Rough figures, taken from calculations and perturbed at random.

For a system consisting of the B_Ga-B_Ga associate in wurtzite gallium(III) nitride (P63mc), the approximate HSE06 Eb (energy released on pairing) for neutral defects is about 0.2 eV.
The short answer is that the approximate r²SCAN unrelaxed Wad for largely disordered Pd3Ba on amorphous HfO2 with 4.5 O/nm² between them (remark: a learned potential made the glass) is about 3.7 J/m2.
The entry for the V_O-H_i associate in zircon-type ZrSiO4 records the approximate r²SCAN metastable transition level ε(2+/3+) measured from the VBM as about 3.1 eV.
Our approximate HSE06 estimate of the transition level ε(-/+) measured down from the CBM for Mg on Ti's site next to Nb on Ti's site in rutile TiO2 (P42/mnm) (remark: sensitive to the host's soft mode; the host may rearrange around Mg_Ti–Nb_Ti(+1)) is about 3.14 eV.
What does approximate r²SCAN give for the minimum segregation energy of Au in Ag at 750 K? -0.05 eV.
For Cl on Se's site next to Cl on Se's site in zinc-blende ZnSe (F-43m) (remark: the host may rearrange around Cl_Se–Cl_Se(0)), approximate HSE06 gives the Eb (energy released on pairing) for neutral defects as 0.06 eV.
The approximate r²SCAN number for the free energy change per solute atom on segregation from the bulk to grain boundaries of the Rh(vanadium) alloy at 800 K is about -0.12 eV.
The approximate r2SCAN+rVV10 prediction for the interface separation energy of LaS(100) on LaYO3(100) (remark: this method failed a lab check: work of separation) is about 0.89 J/m2.
The approximate HSE06 Eb (energy released on pairing) for F_O⁺ + Si_Hf⁺ → (F_O–Si_Hf)²⁺ for the F_O-Si_Hf associate in zircon-type hafnium orthosilicate is 0.9 eV.
According to approximate HSE06, the transition level ε(-/+) measured from the VBM for the N_C-O_i associate in 4H-silicon carbide equals 2.16 eV.
The predicted conduction band offset (In0.0625Al0.8125Ga0.125N relative to Al0.5Ga0.5N) for the Al0.5Ga0.5N/In0.0625Al0.8125Ga0.125N interface, (0001) orientation, at the in-plane lattice constant of AlN, using approximate HSE06 + spin-orbit coupling, is 0.24 eV.
Here the conduction band offset (In0.6875Ga0.3125P relative to GaP0.375Sb0.625) for the GaP0.375Sb0.625/In0.6875Ga0.3125P interface, (001) orientation, at the in-plane lattice constant of GaAs is given by approximate HSE06 + spin-orbit coupling as about -0.41 eV.
The value we adopt for the approximate HSE06 + spin-orbit coupling valence band offset (MgS0.875Se0.125 relative to In0.0625Al0.625Ga0.3125As0.9375Sb0.0625) of the MgS0.875Se0.125/In0.0625Al0.625Ga0.3125As0.9375Sb0.0625 interface, (110) orientation, at the in-plane lattice constant of Ge is about -2.47 eV.
Our approximate HSE06 estimate of the metastable transition level ε(5-/4-) measured from the VBM for the V_Zr-H_i associate in HZO (HfZrO4) (Pc, an ordered alloy) (remark: v_Zr–H_i(-5) may not be converged) is about 4.3 eV.
For reference, the approximate HSE06 transition level ε(2-/0) measured from the VBM for the Al_Hf-Cu_i associate in m-hafnium dioxide is about 5.78 eV.
With approximate HSE06 + spin-orbit coupling, the conduction band offset (In0.25Ga0.75P relative to AlAs0.4375P0.5625) for the AlAs0.4375P0.5625/In0.25Ga0.75P interface, (001) orientation, at the in-plane lattice constant of GaAs is about 0.44 eV.
